orthorhombic ZnYKTe$_2$Se (Cmcm) by ML-r2SCAN+rVV10 -> estimated VBM–CBM gap 1.67 eV
tetragonal Pd$_2$SrBa$_2$ (P4/mbm) by ML-r2SCAN -> estimated VBM–CBM gap 0.00 eV
rhombohedral TlAlB$_2$O$_6$ (R$\bar{3}$) by ML-r2SCAN -> estimated VBM–CBM gap 2.77 eV
monoclinic MgMnI$_4$ (C2/m) by ML-r2SCAN+U+rVV10 -> estimated VBM–CBM gap 2.94 eV
Am6ReO12 (R-3) by ML-r2SCAN -> estimated VBM–CBM gap 0.00 eV
Y2Zr3BeC2 (P3m1) by ML-PBEsol -> estimated VBM–CBM gap 0.00 eV
trigonal Al$_4$BPd$_9$W$_3$ (P$\bar{3}$m1) by ML-revTPSS -> estimated VBM–CBM gap 0.00 eV
Cu2Nb3S6 (P3m1) by ML-r2SCAN+rVV10 -> estimated VBM–CBM gap 0.00 eV